Surrogate-model predictions

compound; space group; case; theory; migration barrier [eV]
θ-Al2O3; -; tantalum diffusing interstitially, q = 0; ML-DFT (r2SCAN); 0.83
AlN; -; vacancy-assisted diffusion of substitutional manganese on aluminum sites, q = -2; surrogate hybrid DFT (HSE06); 2.6
tetragonal SrTiO3; -; vacancy-assisted diffusion of substitutional fluorine on oxygen sites, q = +1; surrogate hybrid DFT (HSE06); 2.23
In2O3; Ia-3; Sr migration by the vacancy mechanism, bixbyite, on In's site, paired with a vacancy of In, charge -4; ML-DFT (r2SCAN); 2.26
Y3Al5O12; Ia-3d; Ta migration by the interstitial mechanism, garnet, charge 0; estimated hybrid DFT (HSE06); 1.12
Si2N2O; Cmc21; Co migration by the interstitial mechanism, orthorhombic, charge +2; ML-estimated DFT (r2SCAN); 0.47
rhombohedral LaAlO3; -; yttrium diffusing interstitially, q = +1; ML-estimated DFT (r2SCAN); 1.43
tetragonal ZrO2; -; hafnium diffusing interstitially, q = +2; estimated hybrid DFT (HSE06); 2.07
rutile TiO2; -; yttrium diffusing interstitially, q = +3; estimated hybrid DFT (HSE06); 1.43
4H-SiC; -; vacancy-assisted diffusion of substitutional magnesium on silicon sites, q = -4; ML-estimated DFT (r2SCAN); 3.49
SiO2; P3221; P migration by the vacancy mechanism, α-quartz, on O's site, paired with a vacancy of O, charge +3; surrogate DFT (r2SCAN); 3.44
fluorite-type CaF2; -; vacancy-assisted diffusion of substitutional copper on calcium sites, q = -1; surrogate DFT (r2SCAN); 1.85
cuprite Cu2O; -; molybdenum diffusing interstitially, q = 0; surrogate hybrid DFT (HSE06); 0.91
zircon-type HfSiO4; -; germanium diffusing interstitially, q = +2; surrogate DFT (r2SCAN); 0.94
CdTe; -; vacancy-assisted diffusion of substitutional calcium on cadmium sites, q = -2; estimated hybrid DFT (HSE06); 1.31
ZnTe; -; tungsten diffusing interstitially, q = +1; ML-predicted hybrid DFT (HSE06); 1.09